Learned estimates of DFT results for real and hypothetical materials (not first-principles results):

With ML-r2SCAN, we obtain for SrP4O11 in P6_322 (remark: without LO-TO splitting) a highest phonon wavenumber at q = 0 (without LO–TO splitting) of 1336 cm-1. Calculations on Ag2CuZn2YF11 in Cmc2_1 with ML-r2SCAN (remark: without LO-TO splitting) yield a highest phonon wavenumber at q = 0 (without LO–TO splitting) of 532 cm-1. Calculations on MgRbCsF4 in I4mm with ML-r2SCAN0 (remark: without LO-TO splitting) yield a highest phonon wavenumber at q = 0 (without LO–TO splitting) of 430 cm-1. With ML-r2SCAN+U, we obtain for barium iron tantalate in R3 (remark: without LO-TO splitting) a highest phonon wavenumber at q = 0 (without LO–TO splitting) of 800 cm-1. With ML-r2SCAN, we obtain for AlIBr2 in P3_112 (remark: without LO-TO splitting) a highest phonon wavenumber at q = 0 (without LO–TO splitting) of 391 cm-1. Calculations on BiFe(SeO3)3 in P212121 with ML-r2SCAN (remark: without LO-TO splitting) yield a highest phonon wavenumber at q = 0 (without LO–TO splitting) of 869 cm-1. Calculations on SrHf2Si3Ag6PdRh2 in Amm2 with ML-r2SCAN (remark: without LO-TO splitting) yield a highest phonon wavenumber at q = 0 (without LO–TO splitting) of 358 cm-1. With ML-r2SCAN+rVV10, we obtain for NpMo6S8 in R-3 (remark: without LO-TO splitting) a highest phonon wavenumber at q = 0 (without LO–TO splitting) of 424 cm-1.